| compound | space group | functional | mean linear thermal expansion coefficient at 300 K from r2SCAN [ppm/K] |
|---|---|---|---|
| ZrTmN | I4_1md, #109 | ML-r2SCAN, quasi-harmonic to first order | 5.8 |
| BaCa7W8O32 | P-4, #81 | ML-r2SCAN, quasi-harmonic to first order | 13.2 |